Properties predicted by machine learning for known or invented materials:

ML-r²SCAN run on VPd₁₂Sb₃(101) (Ama2) finished: r²SCAN adsorption energy of H = -0.6 eV
ML-RPBE run on RuRh(110) (Pm3̄m) finished: O adsorption energy (RPBE) = 0.1 eV